A fitted model's guesses for materials that may not exist

Calculations on Y247 (Y-247) with ML-HSE06 hybrid DFT yield a predicted band gap of 0.00 eV.
Calculations on a (100) slab of orthorhombic calcium cyanamide (space group Pnma, #62) with ML-RPBE yield an adsorption energy of O by RPBE of 2.42 eV.
With ML-r2SCAN meta-GGA, we obtain for tetragonal silver antimony selenide (space group P4/mmm, #123) a bulk modulus of 66 GPa.
With ML-r2SCAN meta-GGA, we obtain for hexagonal La3CoIn (space group P63/mmc, #194) a bulk modulus of 43.3 GPa.
With ML-r2SCAN+rVV10, we obtain for Ama2 Sr2GeSe4(100) on I4/mcm Ba3SiO5(001) (remark: this method failed a lab check) a work of separation of 0.95 J/m².
Calculations on melt-quenched amorphous Sb24Te14Se62 (at.%) with ML-r2SCAN+rVV10 (remark: a learned potential made the glass) yield a formation energy of -0.06 eV/atom.
With ML-r2SCAN meta-GGA, we obtain for a (110) slab of cubic Mg3Y2Ge3O12 (space group Ia-3d, #230) a surface energy of 1.46 J/m2.
Calculations on Sc3SCl7 (space group P3) with ML-r2SCAN+U+rVV10 (remark: without LO-TO splitting) yield a top optical phonon of 388 cm-1.